Estimates for ideal, clean interfaces

Formula; Theory; Remark; Work of separation W_sep [J/m²]
Pt(110)/SnS(100); ML-r2SCAN+rVV10; this method failed a lab check: work of separation; 2.3
LaRh2(111)/LiRhO2(0001); ML-r2SCAN+rVV10; this method failed a lab check: work of separation; 2.3
Ni2B(101)/GdNbO4(110); ML-r2SCAN+rVV10; this method failed a lab check: work of separation; 1.3
PdS2(001)/monoclinic ZrO2(111); ML-r2SCAN+rVV10; -; 0.4
YbIn(110)/Mg2Si(111); ML-r2SCAN+rVV10; this method failed a lab check: work of separation; 1.3
LiTl(110)/Ni3Se2(01-12); ML-r2SCAN+rVV10; -; 1.4
WN(10-10)/AgLaOS(102); ML-r2SCAN+rVV10; this method failed a lab check: work of separation; 1.1
TmIn3(110)/BP(110); ML-r2SCAN+rVV10; this method failed a lab check: work of separation; 2.1
P63/mmc MoS2(0001) on R-3 ScCl3(0001); ML-r2SCAN+rVV10; -; 0.2
TiO(201)/cubic GeTe(110); ML-r2SCAN+rVV10; this method failed a lab check: work of separation; 1.7
TaAs(103)/Nb(110); ML-r2SCAN+rVV10; -; 3.7
I4/mcm CuAl2(211) on R32 Ni3S2(21-31); ML-r2SCAN+rVV10; -; 1.7